Estimated by a model fitted to DFT

monoclinic HfO2, Cd on Hf's site next to a vacancy of Hf
functional: estimated HSE06
binding energy associated with Cd_Hf(-2) + v_Hf(-4) → Cd_Hf–v_Hf(-6): -1.3 eV

SiC (space group P63mc), Sc migration by the vacancy mechanism, 4H, on C's site, paired with a vacancy of C, charge -1
functional: surrogate r2SCAN
rate-limiting migration barrier: 4.41 eV

corundum (Al2O3), Li replacing an Al atom paired with a Zr atom occupying an Al site
functional: ML-HSE06
remark: shallow levels aren't counted
transition level above valence band (0/-1): 1.09 eV